Estimated by a model fitted to DFT

IrSb₃(110)/BAs(110) stack
functional: ML-r2SCAN+rVV10
work of separation: 1.56 J/m²

BeO₂H₂(001)/P(010) stack
functional: ML-r2SCAN+rVV10
work of separation: 0.28 J/m²

HfC(100)/Ti₅Se₄(110) stack
functional: ML-r2SCAN+rVV10
work of separation: 1.58 J/m²

Ir(110)/Y₂C(101̄4) stack
functional: ML-r2SCAN+rVV10
work of separation: 4.8 J/m²

Ga(010) on WO3(001) (monoclinic tungsten trioxide structure)
functional: ML-r2SCAN+rVV10
remark: this method failed a lab check: a work of adhesion's change between two substrates
work of separation: 0.87 J/m²

CaAg(001)/AlB2-type YSi₂(101̄0) stack
functional: ML-r2SCAN+rVV10
work of separation: 1.82 J/m²

Ru(0001)/tetragonal BaTiO₃(210) stack
functional: ML-r2SCAN+rVV10
remark: this method failed a lab check: work of separation
work of separation: 1.56 J/m²

Ti₂N(111)/Co₂MnGa(110) stack
functional: ML-r2SCAN+rVV10
work of separation: 3.96 J/m²